Within ML-HSE06, amorphous germanium scandium tantalum oxynitride (Sc/(Ge+Sc+Ta) = 0.21, Ta/(Ge+Sc+Ta) = 0.19, N/(N+O) = 0.27) (remark: a learned potential made the glass) is found to have an estimated gap with tail states of 3.74 eV.